Task: estimate the ML-r²SCAN+U and HSE06 result for MoNbSr2S6 (C2/m).
Answer: static dielectric constant κ 42.9

Task: estimate the ML-HSEsol result for SiAu4O4 (I-4).
Answer: static dielectric constant κ 7.5

Task: estimate the ML-r²SCAN and HSE06 result for Ir2Cu2Zn3Ca3O12 (C2/c).
Answer: static dielectric constant κ 12.9

Q: What does ML-r²SCAN give for sodium thioarsenate (I-43m)?
A: The static dielectric constant κ is 11.7.

Q: What does ML-r²SCAN and r²SCAN+rVV10 give for BeGa5HgAs3Se5 (Pmm2)?
A: The static dielectric constant κ is 12.4.

Task: estimate the ML-HSEsol result for Hg2CrV4S10 (Pmn21).
Answer: static dielectric constant κ 16.6

Task: estimate the ML-r²SCAN result for CrCsP2Se2S5 (C2).
Answer: static dielectric constant κ 7.8

Q: What does ML-r²SCANh give for CdK2GeSe2S2 (Fmm2)?
A: The static dielectric constant κ is 8.4.

Task: estimate the ML-r²SCAN and r²SCAN+rVV10 result for Bi2HgSe4 (R-3m).
Answer: static dielectric constant κ 53.7

Q: What does ML-r²SCAN give for ScCoTeO6 (P-31c)?
A: The static dielectric constant κ is 14.9.

Task: estimate the ML-HSEsol result for AuAgIF (Cc).
Answer: static dielectric constant κ 7.0

Task: estimate the ML-r²SCAN result for SnMgF4 (P-1).
Answer: static dielectric constant κ 22.4

Q: What does ML-r²SCAN give for Zr2Pr3O7Cl3 (P21)?
A: The static dielectric constant κ is 18.6.

Q: What does ML-r²SCAN give for AgH3C5O3P (P-1)?
A: The static dielectric constant κ is 4.91.

Q: What does ML-r²SCAN give for CuZnAsO4 (P-1)?
A: The static dielectric constant κ is 8.9.

Q: What does ML-r²SCANh give for Sc2ZnO4 (C2/m)?
A: The static dielectric constant κ is 19.2.

Task: estimate the ML-r²SCAN result for Pb2NaIO6 (P21/c).
Answer: static dielectric constant κ 35.3

Q: What does ML-r²SCAN give for LaNd3P4O16 (R3)?
A: The static dielectric constant κ is 12.5.

Task: estimate the ML-r²SCANh result for Co3Ga2Ge3O12 (Ia-3d).
Answer: static dielectric constant κ 19.7

Task: estimate the ML-PBEsol+U result for PbIn2Ti6O14 (P-1).
Answer: static dielectric constant κ 35.5

Q: What does ML-r²SCAN give for Tl5MgLiF10 (C2)?
A: The static dielectric constant κ is 23.9.

Q: What does ML-r²SCANh give for TiHf3Sr4B8O24 (Pmn21)?
A: The static dielectric constant κ is 11.2.

Q: What does ML-r²SCAN give for W2Ba3N6 (Cmm2)?
A: The static dielectric constant κ is 16.8.

Q: What does ML-PBE0 give for Al3Dy7CaSrO17 (Pmc21)?
A: The static dielectric constant κ is 18.1.

Task: estimate the ML-r²SCAN result for titanium tetrafluoride (P42/m).
Answer: static dielectric constant κ 10.0

Q: What does ML-r²SCAN+U and HSE06 give for Mn2FeTa6O18 (C2/m)?
A: The static dielectric constant κ is 29.7.

Q: What does ML-r²SCAN give for SNP4 (P21/c)?
A: The static dielectric constant κ is 6.7.

Q: What does ML-r²SCAN+U and HSE06 give for Sn4Cr6V2Nb9O40 (P21/c)?
A: The static dielectric constant κ is 24.1.

Task: estimate the ML-r²SCAN and r²SCAN+rVV10 result for La2RbAs3S9 (C2/c).
Answer: static dielectric constant κ 11.7

Q: What does ML-r²SCAN give for Bi4TiO8 (C2/m)?
A: The static dielectric constant κ is 79.

Q: What does ML-r²SCAN give for Au3AsS3 (R3c)?
A: The static dielectric constant κ is 9.7.

Q: What does ML-r²SCAN+U and HSE06 give for Ru2Cu4FeAl3Ti3O18 (Cc)?
A: The static dielectric constant κ is 21.6.